Predictions of a model fitted to DFT (not calculations):

CuYGeS₃ (space group P2₁/m, monoclinic) by ML-hybrid DFT (HSE06) → electronic dielectric constant 7.73
LuRbO₂ (space group R3̄m, rhombohedral) by ML-hybrid DFT (HSE06) → electronic dielectric constant 3.37
Gd₂MgO₄ (space group P1, triclinic) by ML-hybrid DFT (HSE06) → electronic dielectric constant 3.68
FeGa₂MnSrO₇ (space group P1̄, triclinic) by ML-HSE06, on the structure from r2SCAN+U+rVV10 → electronic dielectric constant 3.99